Surrogate-model predictions

compound; space group; case; method; result
diamond cubic Si; Fd-3m; Al on Si's site next to Ga on Si's site; ML-estimated hybrid DFT (HSE06); binding energy (positive if they attract) (Fermi level at the conduction band's bottom) -0.67 eV
beta-Si3N4; -; zinc–phosphorus defect pair (ZnSi–PSi); ML-estimated hybrid DFT (HSE06); binding energy (positive if they attract) (P_Si(+1) + Zn_Si(-1) → P_Si–Zn_Si(0)) 0.95 eV
monoclinic HfO2; P21/c; titanium–selenium defect pair (TiHf–SeO); estimated hybrid DFT (HSE06); binding energy (positive if they attract) (Se_O(+4) + Ti_Hf(0) → Se_O–Ti_Hf(+4)) 1.3 eV
aluminum nitride (AlN); -; interstitial vanadium atom complexed with substitutional titanium on the aluminum site; estimated hybrid DFT (HSE06); binding energy (positive if they attract) (Ti_Al(0) + vanadium_i(+1) → Ti_Al–vanadium_i(+1)) 0.9 eV
rutile TiO2; P42/mnm; fluorine–carbon defect pair (F(i)–C(i)); ML-hybrid DFT (HSE06); binding energy (positive if they attract) (C_i(-1) + F_i(-1) → C_i–F_i(-2)) 0.21 eV
gallium nitride (GaN); -; zirconium–arsenic defect pair (ZrGa–AsN); ML-predicted hybrid DFT (HSE06); binding energy (positive if they attract) (As_N(0) + Zr_Ga(+1) → As_N–Zr_Ga(+1)) -0.14 eV
BN; F-43m; interstitial F next to interstitial Mn; surrogate hybrid DFT (HSE06); binding energy (positive if they attract) (F_i(-1) + Mn_i(+2) → F_i–Mn_i(+1)) 2.54 eV
zinc oxide (ZnO); -; magnesium–chlorine defect pair (MgZn–ClO); ML-estimated hybrid DFT (HSE06); binding energy (positive if they attract) (Cl_O(+1) + Mg_Zn(0) → Cl_O–Mg_Zn(+1)) -0.11 eV
2H-WSe2; -; iron–fluorine defect pair (Fe(i)–F(i)); ML-estimated hybrid DFT (HSE06); binding energy (positive if they attract) (F_i(-1) + Fe_i(+1) → F_i–Fe_i(0)) 0.49 eV
A-La2O3; -; scandium–carbon defect pair (ScLa–CLa); estimated hybrid DFT (HSE06); binding energy (positive if they attract) (between neutral defects) 0.47 eV
HfSiO4; I41/amd; As on Hf's site next to K on Si's site; ML-hybrid DFT (HSE06); binding energy (positive if they attract) (As_Hf(+1) + K_Si(-3) → As_Hf–K_Si(-2)) 2.52 eV
α-Al2O3; R-3c; tin–chlorine defect pair (SnAl–ClO); ML-hybrid DFT (HSE06); binding energy (positive if they attract) (Cl_O(+1) + Sn_Al(+1) → Cl_O–Sn_Al(+2)) -0.41 eV
monoclinic ZrO2; -; nitrogen–tantalum defect pair (N(i)–Ta(Zr)); ML-hybrid DFT (HSE06); binding energy (positive if they attract) (between neutral defects) 2.41 eV
beta-Ga2O3; -; vacancy–calcium defect pair (VGa–CaGa); ML-estimated hybrid DFT (HSE06); binding energy (positive if they attract) (Fermi level at the host's own trapped hole's level) 1.59 eV
3C-SiC; F-43m; nitrogen–bismuth defect pair (NC–BiSi); ML-predicted hybrid DFT (HSE06); binding energy (positive if they attract) (Fermi level at mid-gap) -0.6 eV
low quartz (SiO2); -; nitrogen–silver defect pair (N(i)–Ag(Si)); estimated hybrid DFT (HSE06); binding energy (positive if they attract) (Ag_Si(-2) + N_i(-1) → Ag_Si–N_i(-3)) 0.48 eV
HfZrO4; Pc; C on O's site next to Te on O's site, an ordered alloy; surrogate hybrid DFT (HSE06); binding energy (positive if they attract) (C_O(0) + Te_O(0) → C_O–Te_O(0)) 1.75 eV
bixbyite In2O3; Ia-3; Si on In's site next to interstitial K; estimated hybrid DFT (HSE06); binding energy (positive if they attract) (between neutral defects) 0.1 eV
Ge; -; beryllium–zinc defect pair (Be(i)–Zn(Ge)); ML-estimated hybrid DFT (HSE06); binding energy (positive if they attract) (Zn_Ge(-2) + Be_i(+2) → Zn_Ge–Be_i(0)) 1.58 eV
2H-MoS2; P63/mmc; oxygen–boron defect pair (OS–BMo); ML-predicted hybrid DFT (HSE06); binding energy (positive if they attract) (between neutral defects) 0.28 eV
cubic BAs; -; tellurium–silicon defect pair (TeAs–SiAs); ML-predicted hybrid DFT (HSE06); binding energy (positive if they attract) (Si_As(-1) + Te_As(+1) → Si_As–Te_As(0)) 0.36 eV
indium gallium zinc oxide (InGaZnO4); P2/m; vacancy–selenium defect pair (VO–SeO), modeled as an ordered alloy; ML-estimated hybrid DFT (HSE06); binding energy (positive if they attract) (between neutral defects) 0.44 eV
sinoite (Si2N2O); -; titanium–titanium defect pair (TiSi–TiSi); estimated hybrid DFT (HSE06); binding energy (positive if they attract) (Fermi level at the conduction band's bottom) -1.33 eV
cadmium telluride (CdTe); -; vacancy–magnesium defect pair (VCd–MgCd); ML-estimated hybrid DFT (HSE06); binding energy (positive if they attract) (between neutral defects) 0.17 eV